Machine-learning estimates, not calculations

Crystal & Theory & Remark & Ideal work of separation [J/m²] \\
\hline
hexagonal Zr5Al3C(10-10) deposited on cubic BaMoO3(110) & estimated r²SCAN+rVV10 & - & 2.4 \\
orthorhombic ZrPtGe(100) deposited on cubic ZrIr3(100) & estimated r²SCAN+rVV10 & - & 5.47 \\
tetragonal MoSi2(001) deposited on trigonal NiTe2(0001) & estimated r²SCAN+rVV10 & - & 1.12 \\
Fm-3m Ir(100) on I-42d CdGeAs2(100) & estimated r²SCAN+rVV10 & this method failed a lab check: work of separation & 3.48 \\
tetragonal FePd(001) deposited on cubic V3Sn(110) & estimated r²SCAN+rVV10 & - & 5.92 \\
orthorhombic Cr3C2(100) deposited on hexagonal ScB2(0001) & estimated r²SCAN+rVV10 & - & 5.83 \\
cubic VN(100) deposited on orthorhombic PrScO3(100) & estimated r²SCAN+rVV10 & this method failed a lab check: work of separation & 1.41 \\
hexagonal Sm(0001) deposited on orthorhombic Si2N2O(100) & estimated r²SCAN+rVV10 & this method failed a lab check: work of separation & 3.35 \\
tetragonal CdSiAs2(110) deposited on rhombohedral KErTe2(10-14) & estimated r²SCAN+rVV10 & - & 0.4 \\
monoclinic TaSe3(10-1) deposited on cubic CdF2(111) & estimated r²SCAN+rVV10 & this method failed a lab check: work of separation & 0.26 \\
rhombohedral PtTe(0001) deposited on orthorhombic Pt2Ge3(100) & estimated r²SCAN+rVV10 & - & 1.29 \\
cubic Fe(110) deposited on monoclinic XeF4(10-2) & estimated r²SCAN+rVV10 & this method failed a lab check: work of separation & 3.34 \\
β-Co(111) deposited on monoclinic Pt6Si5(001) & estimated r²SCAN+rVV10 & - & 4.2 \\
rhombohedral AlF3(01-12) deposited on scheelite HfGeO4(001) & estimated r²SCAN+rVV10 & - & 1.53 \\
orthorhombic Ge2ON2(110) deposited on trigonal Cs2PtC2(10-10) & estimated r²SCAN+rVV10 & - & 1.15 \\
orthorhombic Y4C5(010) deposited on CaF2-type NiSi2(111) & estimated r²SCAN+rVV10 & - & 3.19 \\
orthorhombic GeS(001) deposited on cubic InP(110) & estimated r²SCAN+rVV10 & - & 0.45 \\
P4/mmm BaNb7O9(001) on I4/mcm CuAl2(110) & estimated r²SCAN+rVV10 & - & 1.28 \\
cubic Ir(110) deposited on orthorhombic MgGeN2(010) & estimated r²SCAN+rVV10 & this method failed a lab check: work of separation & 2.78 \\
Sb(0001) on Ta-ended Ta2AlC(0001) (211 MAX type) & estimated r²SCAN+rVV10 & this method has passed no lab check, and failed one on pairs that react & 1.98 \\
hexagonal TaSi2(10-11) deposited on 4H-CdBr2(0001) & estimated r²SCAN+rVV10 & this method failed a lab check: work of separation & 0.24 \\
hexagonal Re(10-11) deposited on tetragonal BaO2(110) & estimated r²SCAN+rVV10 & this method failed a lab check: work of separation & 1.62 \\
cubic MgAu(111) deposited on monoclinic ZrTe3(001) & estimated r²SCAN+rVV10 & - & 0.96 \\
body-centered cubic Nb(110) deposited on cubic TbHg(100) & estimated r²SCAN+rVV10 & - & 3.03 \\